Values estimated by a neural network for real and hypothetical materials (not calculations)

[ML-HSE06+SOC] In0.5Al0.375Ga0.125As/Ga0.625In0.375P, (110) orientation, at the in-plane lattice constant of InP (remark: this method failed a lab check): valence band step from In0.375Ga0.625P to In0.5Al0.375Ga0.125As = 0.03 eV
[ML-r2SCAN+rVV10] amorphous B0.76Mg0.24O0.647N0.488 (remark: a learned potential made the glass): mass density = 2.28 g/cm^3